Approximate values: calculated results with some random noise added.

According to approximate DFT-HSE06, the binding energy (positive if they attract) (S_O(0) + Zr_Si(0) → S_O–Zr_Si(0)) for Zr$_{Si}$-S$_{O}$ in α-quartz SiO$_{2}$ (P3$_{2}$21) equals 0.1 eV.
Property: top of the highest hop in which the guest moves; system: diffusion of carbon-site boron via carbon vacancies in TaC (Fm-3m, rock-salt); approximate DFT-r2SCAN value: about 3.5 eV.
Modelling Cu$_{3}$AsS$_{4}$(110) [Pmn2$_{1}$]/BaHBr(001) [P4/nmm] with approximate r2SCAN+rVV10 with HSE06 band edges, one finds that the conduction offset (film less substrate) is -2.36 eV.
The table lists the approximate DFT-r2SCAN free energy of segregation to grain boundaries for Cu solute in Mo at 400 K as about -1.07 eV.
The approximate DFT-HSE06 number for the binding energy (positive if they attract) (Fermi level at the conduction band's bottom) of Al on Si's site next to a vacancy of N in Si2N2O (Cmc21) (remark: Al_Si–v_N can rearrange into a lower defect; v_N can rearrange into a lower defect) is about -0.8 eV.
In approximate DFT-HSE06, the binding energy (positive if they attract) (Al_Si(0) + Sn_Si(0) → Al_Si–Sn_Si(0)) associated with Sn$_{Si}$-Al$_{Si}$ in alpha-quartz SiO$_{2}$ (P3$_{2}$21) is about 0.0 eV.
[approximate DFT-HSE06] The binding energy (positive if they attract) (between neutral defects) for v$_{Si}$-Hf$_{Si}$ in β-Si$_{3}$N$_{4}$ (remark: Hf_Si–v_Si(0) can rearrange into a lower defect; the host may rearrange around Hf_Si–v_Si(0); Hf_Si–v_Si can rearrange into a lower defect; v_Si can rearrange into a lower defect) is about 1.93 eV.
Using approximate DFT-r2SCAN, we find that the unrelaxed work of separation for crystalline V3Ta on amorphous Al2O3 with 7 O/nm² between them (remark: a learned potential made the glass) is 2.98 J/m².
The approximate DFT-HSE06 number for the transition level below conduction band (+2/+1) of Se on Si's site next to Se on Si's site in diamond cubic Si (Fd-3m) is about 0.0 eV.
